Provenance: each value below was estimated by a machine-learned model emulating the named method, and none was calculated or measured. Some random noise has been added.

For the E<sub>b</sub> (neutral defects, > 0 is attractive) of a W–Co defect pair (W<sub>Ge</sub>–Co<sub>Si</sub>) in zinc-blende Si<sub>0.5</sub>Ge<sub>0.5</sub> (an ordered alloy), ML-estimated DFT-HSE06 yields 1.29 eV.
The short answer is that the ML-estimated DFT-HSE06 binding energy (neutral pair from neutral constituents, energy released on pairing) for Fe on Ge's site next to interstitial vanadium in diamond-cubic Ge (Fd-3m) is about 2.3 eV.
According to ML-estimated DFT-r2SCAN, the segregation energy (minimum dopant energy over interface sites minus its energy within the semiconductor) for hydrogen at an interstitial site sitting between the La (fcc) film and the SiGe(110) surface (remark: an idealized interface) equals -1.66 eV.
Using ML-estimated DFT-HSE06, we find that the binding energy of the complex (neutral defects, energy released on pairing) for the complex formed by a Be-for-Ge substitution and a N-for-Si substitution in zincblende SiGe (an ordered alloy) is 1.8 eV.
Method: ML-estimated DFT-r2SCAN; property: segregation energy; structure: vanadium at an interstitial site at the interface of Ge(001) with an overlayer of VNi$_2$ (remark: an idealized interface); value: about -2.66 eV.
In the ML-estimated DFT-r2SCAN description of an interstitial silver atom placed at the ScCu (relaxed from COD 1523972)-on-Si(001) interface (remark: an idealized interface), the best-site segregation energy (interface minus semiconductor interior) is about -2.2 eV.
Our ML-estimated r2SCAN+rVV10 estimate of the work of separation after relaxation for the Ru(0001)/CdF$_2$(111) boundary decorated with sulfur at a coverage of 0.15 ML (remark: this method failed a lab check: a work of adhesion's change between two substrates) is about 0.7 J/m².
For a defect pair of selenium incorporated on the oxygen sublattice and hydrogen in an interstitial position in bromellite (BeO), the binding energy (positive if they attract) (between neutral defects) at the ML-estimated DFT-HSE06 level of theory is -0.4 eV.
Modelling nitrogen substituting for Si at the interface that Si(001) forms with Zr$_5$Ge$_3$ (remark: an idealized interface) with ML-estimated DFT-r2SCAN, one finds that the interfacial dopant segregation energy is -3.7 eV.
Modelling an Al–Au defect pair (Al_Si–Au_i) in zinc-blende Si0.5Ge0.5 (F-43m, ordered arrangement of the alloy atoms) with ML-estimated DFT-HSE06, one finds that the E_bind (energy released on pairing) for neutral pair from neutral constituents is 1.0 eV.
We report the ML-estimated DFT-HSE06 binding energy (neutral pair from neutral constituents, positive if bound) for In on Ge's site next to interstitial Zn in zinc-blende SiGe (F-43m, an ordered alloy) as 1.7 eV.
This section concerns the As–O complex (As_W–Oᵢ) in 2H-tungsten diselenide (P6₃/mmc), whose E_b (neutral defects, energy cost of separating the pair) in ML-estimated DFT-HSE06 is 0.88 eV.
In ML-estimated DFT-HSE06, the pair binding energy (neutral defects, energy released on pairing) associated with Ge-site W next to Si-site W in zinc-blende Si0.5Ge0.5 (compositionally ordered alloy) is 1.7 eV.
Estimated interstitial-to-cluster binding energy for an extra nitrogen atom between lattice sites attached to the dopant-decorated vacancy As4V in α-Ge (remark: all defects neutral) (ML-estimated DFT-HSE06): 0.15 eV.
[ML-estimated DFT-r2SCAN] The relaxed work of separation for the Pt(001)-on-Pd$_2$Si(11$\bar{2}$1) interface carrying 3.8 atoms/nm² of boron (remark: not checked against measurements) is about 2.7 J/m².
[ML-estimated DFT-HSE06] The interstitial detachment energy (cost of moving the added interstitial far from the cluster, all species neutral) for diamond cubic Si (Fd-3m, No. 227) containing sulfur at an interstitial site attached to the dopant-decorated vacancy GeV is 4.9 eV.
If ML-estimated DFT-HSE06 is used for a defect pair of an interstitial cobalt atom and a native fluorine interstitial in fluorite CaF2, the resulting complex binding energy for neutral defects (positive means attraction) is about 6.2 eV.
